Neural-network predictions for real and hypothetical materials:

Within ML-DFT (r2SCAN), GaRh3 (I4/mmm) is found to have a bulk modulus of 242 GPa. Li12Mn8Pa3S24U (P63mc) was studied in ML-DFT (r2SCAN), where its bulk modulus equals 51.2 GPa.